Surrogate-model predictions

Compound, Functional, Remark, Ideal work of separation (W_sep) [J m⁻²]
tetragonal OsAl2(101) with a cubic YPtSb(100) overlayer, ML-r²SCAN+rVV10, -, 2.79
I4/m Ti5Se4(110) on F-43m CdS(110), ML-r²SCAN+rVV10, this method failed a lab check: work of separation, 0.56
tetragonal RuIn3(001) with an orthorhombic ZrSi2(010) overlayer, ML-r²SCAN+rVV10, this method failed a lab check: work of separation, 2.6
cubic Pd3Sn(111) with a cubic ScAl3(110) overlayer, ML-r²SCAN+rVV10, -, 2.9
rhombohedral AlF3(10-11) with an orthorhombic BaBr2(001) overlayer, ML-r²SCAN+rVV10, -, 0.52
rhombohedral Sr3P2O8(01-12) with a cubic AlSb(110) overlayer, ML-r²SCAN+rVV10, -, 0.54
cubic PdAs2(100) with a cubic CoSi(110) overlayer, ML-r²SCAN+rVV10, -, 1.96
hexagonal AlN(11-20) with an orthorhombic ZrGe2(001) overlayer, ML-r²SCAN+rVV10, this method failed a lab check: work of separation, 1.68
P-6m2 ZrTe(11-20) on Pm-3m SrTiO3(100), ML-r²SCAN+rVV10, this method failed a lab check: work of separation, 1.7
Pnma PrScO3(001) on P-4m2 Ga2AsP(112) [zincblende (110)], ML-r²SCAN+rVV10, -, 1.38
rhombohedral Ni3S2(10-11) with a cubic Rh(100) overlayer, ML-r²SCAN+rVV10, -, 3.14
hexagonal CuI(10-10) with an orthorhombic Cu3Al(001) overlayer, ML-r²SCAN+rVV10, this method failed a lab check: work of separation, 1.1
P63/mmc NbSe2(0001) on P4/nmm ZrS(001), ML-r²SCAN+rVV10, -, 0.7
orthorhombic BaAu2P4(011) with a tetragonal CrO2(110) overlayer, ML-r²SCAN+rVV10, this method failed a lab check: work of separation, 1.28
rhombohedral Ca2AsI(10-14) with a cubic AlSb(100) overlayer, ML-r²SCAN+rVV10, -, 1.04
cubic Cu(111) with a cubic Sr3SnO(110) overlayer, ML-r²SCAN+rVV10, -, 1.22
cubic TbMg(110) with a hexagonal ThIr5(0001) overlayer, ML-r²SCAN+rVV10, -, 4.33
trigonal CaIr2P2(0001) with a trigonal PtSe2(0001) overlayer, ML-r²SCAN+rVV10, this method failed a lab check: work of separation, 1.11
tetragonal RuO2(101) with a hexagonal Zn(10-10) overlayer, ML-r²SCAN+rVV10, -, 1.57
tetragonal MgSiAs2(001) with an orthorhombic PdSe2(001) overlayer, ML-r²SCAN+rVV10, -, 0.58
Fd-3m LaRu2(100) on P-3m1 Ho2O2Se(01-11), ML-r²SCAN+rVV10, this method failed a lab check: work of separation, 1.69
tetragonal BiOBr(001) with a cubic TaN(100) overlayer, ML-r²SCAN+rVV10, this method failed a lab check: work of separation, 0.63
cubic BP(100) with an orthorhombic Ag3Sn(001) overlayer, ML-r²SCAN+rVV10, this method failed a lab check: work of separation, 1.77
orthorhombic Ru2Si(001) with a tetragonal YB4(100) overlayer, ML-r²SCAN+rVV10, -, 3.32